Note: every value here is a machine-learned estimate of the named method's result; none was calculated or measured. Some random noise has been added.

At the ML-estimated r2SCAN+rVV10 level, the impurity-modified work of separation for CoSi (001) coated with TiN (001), with 3.9 atoms of B per square nanometre at the boundary (remark: this method has passed no lab check, and failed one on pairs that react) is 2.5 J/m^2.
Within the ML-estimated DFT-r2SCAN approximation, the energy of segregation (dopant at the optimal interface site minus dopant in the semiconductor) for the NiGe/Si (110) interface with an interstitial Pt atom (remark: an idealized interface) takes the value -1.73 eV.
The interface segregation energy (lowest-energy interface site minus semiconductor bulk site) that ML-estimated DFT-r2SCAN assigns to the Al_i defect in the interfacial region of a-Ho2Si2O7/Si (001) (remark: an idealized interface; a learned potential made the glass) is -6.0 eV.
Method: ML-estimated r2SCAN+rVV10; property: interfacial work of separation; structure: Os (0001) deposited over 4.1 S atoms per square nanometre on PbF2 (110) (remark: this method failed a lab check: a work of adhesion's change between two substrates); value: 0.44 J/m^2.
The ML-estimated DFT-HSE06 prediction for the association energy (energy released on pairing, with all species neutral) of an extra S atom on the monolayer captured by the W vacancy in single-layer WS2 is 1.8 eV.
The value we adopt for the ML-estimated DFT-r2SCAN segregation energy (final minus initial energy as the dopant leaves the semiconductor interior for the best interface site) of interstitial Cu at the Al/SiGe (001) interface (remark: an idealized interface) is -1.79 eV.
What does ML-estimated DFT-r2SCAN give for the relaxed separation work of the Bi (0001)/Mo2C (111) junction incorporating H impurities at 1.3e15 cm⁻² (remark: not checked against measurements)? about 0.18 J/m^2.
What does ML-estimated DFT-HSE06 give for the binding energy (positive if they attract) (between neutral defects) of a defect pair of a P vacancy and Zr incorporated on the In sublattice (VP–ZrIn) in zinc-blende InP? about 0.8 eV.
[ML-estimated DFT-r2SCAN] The energy of segregation (dopant at the optimal interface site minus dopant in the semiconductor) for an interstitial Pt atom at the junction of ZrGe (FeB type) and Si (001) (remark: an idealized interface) is -3.1 eV.
Evaluating the association energy (positive means attraction) for neutral pair from neutral constituents for Sr on Si's site next to interstitial Ti in diamond cubic Si (Fd-3m) with ML-estimated DFT-HSE06 gives about 2.3 eV.
Q: What is the ML-estimated DFT-HSE06 binding energy (positive = bound) for neutral defects for a nickel–oxygen defect pair (Ni_i–O_Ge) in diamond-cubic Ge (Fd-3m, cubic)? A: 1.59 eV.
The best-site segregation energy (interface minus semiconductor interior) obtained with ML-estimated DFT-r2SCAN for interstitial W at the interface of Bi on Si (001) (remark: an idealized interface) is about -0.5 eV.
Question: For the (Be_Si–Cr_Si) defect complex in zincblende SiGe (compositionally ordered alloy), what is the E_bind (neutral defects, > 0 is attractive) in ML-estimated DFT-HSE06? Answer: about 0.4 eV.
Applied to the Ca (111)/TiN (110) junction incorporating an amount of Cl equivalent to 1/2 ML (remark: this method has passed no lab check, and failed one on pairs that react), ML-estimated r2SCAN+rVV10 gives the work of separation (relaxed separated slabs minus the joined interface, per unit area, with the impurity on its preferred side) as 2.4 J/m^2.
For the a-Al0.6Hf0.4O1.7/SiGe (001) interface with interstitial O (remark: an idealized interface; a learned potential made the glass), we find the ML-estimated DFT-r2SCAN segregation energy (best interface site versus semiconductor bulk, negative values favour pile-up) to be 0.3 eV.
The entry for the Pd (001)/PtCoO2 (11-20) junction incorporating 12.7 atoms/nm² of S (remark: not checked against measurements) records the ML-estimated DFT-r2SCAN impurity-modified work of separation as 1.22 J/m^2.
